Au$_{4}$AgCa (F$\bar{4}$3m) by ML-r²SCAN => plasma frequency 5.35 eV
Ba4CaYTlAg (P63/mmc) by ML-r²SCAN => plasma frequency 1.64 eV
Hf3InB2 (P63/mmc) by ML-r²SCAN => plasma frequency 4.04 eV
Ca5Sm3Sc3Si (Cmmm) by ML-r²SCAN => plasma frequency 1.53 eV
Al$_{4}$Y$_{2}$Sr (Immm) by ML-r²SCAN => plasma frequency 2.92 eV
SnNi$_{5}$Cs$_{4}$B$_{2}$P$_{2}$ (C2/c) by ML-r²SCAN => plasma frequency 2.19 eV
AuCa$_{2}$Si (R3m) by ML-r2SCAN+rVV10 => plasma frequency 3.50 eV
Y$_{4}$Mg$_{2}$Ag$_{3}$Po$_{2}$B$_{4}$Rh$_{10}$ (Cm) by ML-r²SCAN => plasma frequency 2.71 eV
Nb$_{4}$V$_{6}$Co$_{2}$B$_{5}$Ir$_{3}$ (P4/mmm) by ML-r²SCAN => plasma frequency 2.53 eV
IrCo (Pnma) by ML-r²SCAN => plasma frequency 4.11 eV
AuMgAs (F$\bar{4}$3m) by ML-r²SCAN => plasma frequency 2.40 eV
Zr5TiGa2 (P-4m2) by ML-r²SCAN => plasma frequency 2.74 eV